Estimated by a model fitted to DFT

When I on N's site next to Sn on Ga's site in wurtzite GaN [P63mc] is calculated with estimated HSE06 (remark: shallow levels aren't counted), the transition level above valence band (+3/+1) is 2.23 eV.
When a Mg(Hf)-Niᵢ pair in hafnon (hafnium orthosilicate) is calculated with estimated HSE06 (remark: shallow levels aren't counted), the transition level above valence band (+1/0) is 1.54 eV.